Predictions of a model fitted to DFT for known or invented materials:

RbLiFe2I8 (P-3) by ML-r²SCAN+U+rVV10 → enthalpy of formation -0.7 eV per atom
C40H32N2O2 (C2) by ML-r²SCAN+rVV10 → enthalpy of formation 0.0 eV per atom